Formula & Method & Remark & Young's modulus [GPa] \\
\hline
amorphous Ta–Bi–La–O (22.4 at.% Ta, 5 at.% Bi, 3.7 at.% La and 68.9 at.% O) & ML-r²SCAN+rVV10 & a learned potential made the glass & 81 \\